# Predictions of a model fitted to DFT for known or invented materials (not first-principles results)

trigonal AcIrSbO₆ (P312) by ML-PBEsol+U => ionic contribution to the dielectric constant 8.7
KHo2Cu3O5 (Cmcm) by ML-r2SCAN meta-GGA => ionic contribution to the dielectric constant 7.2
monoclinic VHgO₂N (Cc) by ML-r2SCAN meta-GGA => ionic contribution to the dielectric constant 10.4
cubic rubidium hexafluorogermanate (Rb₂GeF₆) (Fm-3m) by ML-r2SCAN meta-GGA => ionic contribution to the dielectric constant 2.80
orthorhombic mercury tetraborate (HgB₄O₇) (Cmcm) by ML-r2SCAN and HSE06 => ionic contribution to the dielectric constant 8.2
orthorhombic CaGe₂O₅ (Pbam) by ML-r2SCAN meta-GGA => ionic contribution to the dielectric constant 6.9
orthorhombic CsSmCdO₃ (Cmcm) by ML-r2SCAN and r2SCAN+rVV10 => ionic contribution to the dielectric constant 8.8
tetragonal YBrO₄ (I-4) by ML-r2SCAN meta-GGA => ionic contribution to the dielectric constant 8.0
rhombohedral PrTm₃Sb₄O₁₆ (R-3m) by ML-r2SCAN meta-GGA => ionic contribution to the dielectric constant 12.8
Ba2CaF6 (Cmce) by ML-r2SCAN and HSE06 => ionic contribution to the dielectric constant 7.5
Fr3Mn2CrF14 (P4/mbm) by ML-r2SCAN+U and HSE06 => ionic contribution to the dielectric constant 4.29
triclinic Rb₂Se₃P (P1) by ML-r2SCAN and r2SCAN+rVV10 => ionic contribution to the dielectric constant 2.59
tetragonal Cs₃LaAc₂O₆ (I-4m2) by ML-r2SCAN meta-GGA => ionic contribution to the dielectric constant 17.7
Rb3MgCd2F9 (P-3m1) by ML-r2SCAN meta-GGA => ionic contribution to the dielectric constant 5.8
rhombohedral In₂TeS₂ (R-3) by ML-r2SCAN+U+rVV10 and HSE06 => ionic contribution to the dielectric constant 6.5
MgSn2F6 (P21/c) by ML-r2SCAN meta-GGA => ionic contribution to the dielectric constant 3.97